ML estimates for known or invented materials (not simulated directly).

We ran ML-DFT-r2SCAN on CoRe on ZrO<sub>2</sub> (remark: a learned potential made the glass; this method failed a lab check) and found that its effective gate work function φ<sub>m</sub>,eff is 4.38 eV. When a SbAsS<sub>3</sub>(001) slab in P2<sub>1</sub>/m (from the bulk band edges) is calculated with ML-DFT-HSE06, the ionization potential (IP) is 5.79 eV. We ran ML-r²SCAN+rVV10 on GeSi<sub>2</sub>S<sub>6</sub> in P-1 and found that its estimated bandgap is 2.41 eV. When a Zr(0001) contact to ML BiOCl is calculated with ML-r²SCAN+rVV10 with HSE06 band edges (remark: this method failed a lab check), the electron barrier height is 0.60 eV.